AlGa2P3 in Cmc21, #36, neutral P vacancy, P-rich conditions; ML-r2SCAN; defect formation energy 4.09 eV
Mg2Fe6Co9Ni4Sb5 in P-62m, neutral Sb vacancy, Sb-rich; ML-r2SCAN; defect formation energy 1.48 eV
ordered ZnSe0.5S0.5 in P3m1, #156, neutral S vacancy, S-rich conditions; ML-r2SCAN; defect formation energy 4.02 eV
YSr in Fm-3m, neutral Y vacancy, Y-rich; ML-r2SCAN; defect formation energy 1.14 eV
GeSb4Se7 in P-3m1, #164, neutral Ge vacancy, Ge-rich conditions; ML-r2SCAN+rVV10; defect formation energy 0.15 eV
Ga9In3MoNi2Rh13 in C2/m, #12, neutral In vacancy, In-rich conditions; ML-r2SCAN; defect formation energy 1.49 eV
HgCdBe2Te4 in I-4, neutral Be vacancy, Be-rich; ML-r2SCAN; defect formation energy 2.13 eV
In3S8ScTl4 in Cc, #9, neutral Sc vacancy, Sc-rich conditions; ML-r2SCAN+rVV10; defect formation energy 7.32 eV
ordered Ba1.5Sr4.5B2S9 in Pm-3, #200, neutral S vacancy, S-rich conditions; ML-r2SCAN; defect formation energy 3.98 eV
N18Sc12Ti5 in P-1, #2, neutral Ti vacancy, Ti-rich conditions; ML-r2SCAN; defect formation energy 5.65 eV
La2O7Sn2 pyrochlore, neutral O vacancy, O-rich conditions; ML-r2SCAN; defect formation energy 4.83 eV
Ir3LaNi2 in P6/mmm, #191, neutral La vacancy, La-rich conditions; ML-r2SCAN; defect formation energy 5.71 eV